Estimated by a model fitted to DFT

According to ML-predicted HSE06, the nearest-neighbour pair of Na substituting for In and the O-on-Ga substitution in crystalline InGaZnO4, with Ga and Zn ordered in rows (remark: shallow levels aren't counted) has an energy of the +2/+1 transition above the valence band top of 0.14 eV.
According to ML-HSE06, a complex of carbon on the hafnium site and selenium on the oxygen site in ferroelectric orthorhombic HfO2 (remark: shallow levels aren't counted) has a ε(+2/0) referenced to the valence band edge of 2.04 eV.
According to ML-estimated HSE06, interstitial C in the first coordination shell of S occupying one N site in wurtzite AlN in P63mc (remark: shallow levels aren't counted) has a +5/+3 charge-state transition energy above the VBM of 0.23 eV.
According to ML-HSE06, the Y-on-Si substitution in the first coordination shell of Sn at a site normally held by Si in α-quartz SiO2 (remark: shallow levels aren't counted) has a thermodynamic -1/-2 level above the valence band of 7.13 eV.
At the ML-estimated HSE06 level, Mo at a Ga site beside In at a Ga site in β-Ga2O3 in C2/m (remark: shallow levels aren't counted) shows a thermodynamic charge transition level (+2/+1) from the valence band of 2.04 eV.
At the ML-estimated HSE06 level, Bi in place of one Si atom paired with C replacing a Si atom in SiGe, ordered as zinc blende (the real alloy is random) (remark: shallow levels aren't counted) shows a thermodynamic charge transition level (+1/-1) from the valence band of 0.97 eV.
At the surrogate HSE06 level, the V_Be-C_i pair in wurtzite BeO (remark: shallow levels aren't counted) shows a transition level above valence band (+3/+1) of 1.73 eV.
According to ML-HSE06, the Ni_In-O_i pair in bixbyite In2O3 in Ia-3 (remark: shallow levels aren't counted) has a transition level above valence band (+1/0) of 1.28 eV.
At the ML-predicted HSE06 level, Hf on Mo's site next to Zn on Mo's site in 2H-MoS2 in P63/mmc (remark: shallow levels aren't counted) shows a thermodynamic -1/-2 level above the valence band of 0.64 eV.
At the estimated HSE06 level, a Cl atom occupying a C lattice site complexed with a vanadium atom occupying a C lattice site in 4H-SiC in P63mc (remark: shallow levels aren't counted) shows a transition level above valence band (0/-1) of 2.89 eV.
At the surrogate HSE06 level, the N_O-Sb_Zr pair in HfZrO4 in Pc (an ordered alloy) (remark: shallow levels aren't counted) shows a +4/+2 ionization level above the VBM of 1.54 eV.
According to surrogate HSE06, Li on In's site next to Re on Ga's site in In0.5Ga0.5As, with In and Ga in alternate (001) planes (the real alloy is mostly random) (remark: shallow levels aren't counted) has a thermodynamic charge transition level (0/-1) from the valence band of 0.62 eV.
At the estimated HSE06 level, the K interstitial with substitutional In on the Zr site as its nearest neighbour in monoclinic ZrO2 in P21/c (remark: shallow levels aren't counted) shows a transition level for +1/0 relative to the VBM of 0.4 eV.
At the ML-HSE06 level, the Ag_Si-P_Si pair in c-Si (remark: shallow levels aren't counted) shows a transition level above valence band (+1/0) of 0.31 eV.
At the ML-HSE06 level, S on As's site next to interstitial Cu in zinc-blende GaAs (remark: shallow levels aren't counted) shows a +2/0 charge-state transition energy above the VBM of 0.87 eV.
According to estimated HSE06, B on the Ge site next to Mg substituting for Ge in quartz-type GeO2 (remark: shallow levels aren't counted) has a ε(-2/-3) referenced to the valence band edge of 4.25 eV.